To the reader: each result here is what a machine-learned model estimates the named functional would give, not a calculation or measurement. Some random noise has been added.

The interfacial work of separation (both surfaces relaxed, impurity retained by the one that binds it more strongly) for niobium(110)/yttrium fluoride (010) with S at 7.2 atoms per nm² between film and substrate (remark: not checked against measurements), according to surrogate DFT (r2SCAN), is about 0.1 J m⁻².
With exchange and correlation described by surrogate r2SCAN+rVV10, the relaxed separation energy per unit area for strontium(001) on Zr-terminated zirconium diboride (0001) with 7.7 atoms of F per square nanometre trapped beneath the film (remark: this method has passed no lab check, and failed one on pairs that react) is about 1.2 J m⁻².
For the dopant segregation energy (positive if the dopant prefers the semiconductor interior to every interface site) of an extra H atom between lattice sites placed at the Hf5Ge3-on-silicon(001) interface (remark: an idealized interface), surrogate DFT (r2SCAN) yields -0.8 eV.
Our surrogate DFT (r2SCAN) estimate of the segregation energy (best interface site versus semiconductor bulk, negative values favour pile-up) for Bi on a host lattice site at the buried interface of titanium monoboride-covered silicon(001) (remark: an idealized interface) is -1.12 eV.
The surrogate r2SCAN+rVV10 value of the interfacial work of separation (both surfaces relaxed, impurity retained by the one that binds it more strongly) for platinum(001) in contact with Pd-terminated PdCoO2(0001) across an interface containing B impurities at 1.3e15 cm⁻² (remark: this method has passed no lab check, and failed one on pairs that react) is 4.5 J m⁻².
Note on Zr at an interstitial site at the interface between iridium monosilicide and silicon(110) (remark: an idealized interface): bulk-to-interface segregation energy with surrogate DFT (r2SCAN) is about -1.7 eV.
Going by surrogate hybrid DFT (HSE06), the interstitial detachment energy (cost of moving the added interstitial far from the cluster, all species neutral) for one Na atom in an interstitial position trapped by a dopant-vacancy complex of composition N4V in diamond cubic Si (Fd-3m) should be 3.6 eV.
Using surrogate hybrid DFT (HSE06), we find that the binding energy of the complex for neutral defects (positive = bound) for an interstitial platinum atom complexed with cobalt on a lattice site in elemental silicon-I is about 1.8 eV.
Surrogate hybrid DFT (HSE06) pair binding energy for neutral defects (positive means attraction) for the Ga_Ge–Cu_i pair in Ge: 0.9 eV.
Using surrogate r2SCAN+rVV10, we find that the relaxed work of separation (cost per unit area of detaching the film, with the impurity on the more favourable face) for nickel monoaluminide (110) in contact with titanium monoboride (101) across an interface containing H at an areal density of 10.1 nm^-2 (remark: this method has passed no lab check, and failed one on pairs that react) is 1.4 J m⁻².
Applied to the ruthenium(0001)/calcium fluoride (111) interface after the addition of 13.5 atoms/nm² of Al (remark: this method failed a lab check: a work of adhesion's change between two substrates), surrogate r2SCAN+rVV10 gives the impurity-modified work of separation as 0.6 J m⁻².
For an extra Li atom on the monolayer with a single N atom replacing Mo as its nearest neighbour in monolayer molybdenum ditelluride, surrogate hybrid DFT (HSE06) gives the defect-pair binding energy (all species neutral, positive for attraction) as 2.7 eV.
